Estimates from a network trained on simulations for real and hypothetical materials (not simulated directly):

ML-r2SCAN gives Ge$_{2}$N (No. 14) an electronic permittivity by r2SCAN of 12.9. ML-r2SCAN predicts that RbBi$_{3}$S$_{5}$ (No. 2) has an electronic permittivity of 8.6. ML-r2SCAN and r2SCAN+rVV10 gives BaCaMgBi$_{2}$ (No. 36) an electronic permittivity of 11.0. ML-r2SCAN gives Ir$_{2}$O$_{3}$ (No. 56) an electronic permittivity of 12.3. ML-HSE06 predicts that NbNi$_{2}$ScO$_{6}$ (No. 146) has an electronic permittivity of 4.74. ML-HSE06 predicts that K4SiBr2O3 (I4/mmm) has an electronic permittivity of 2.40. ML-HSE06 predicts that Cr$_{4}$O$_{3}$(AsO$_{4}$)$_{2}$ (No. 2) has an electronic permittivity of 4.14. ML-r2SCAN predicts that Mg$_{8}$Ta$_{3}$AsN$_{12}$ (No. 2) has an electronic permittivity by r2SCAN of 6.66. ML-r2SCAN+U and HSE06 gives Ti$_{3}$V$_{2}$W(PO$_{4}$)$_{6}$ (No. 146) an electronic permittivity of 3.81. ML-r2SCAN predicts that NaSmTl$_{2}$Hg$_{3}$Te$_{6}$ (No. 121) has an electronic permittivity by r2SCAN of 11.3. ML-HSE06 predicts that BaPdSe (No. 109) has an electronic permittivity of 8.3. ML-r2SCAN gives CsBaAs$_{3}$ (No. 1) an electronic permittivity of 7.18.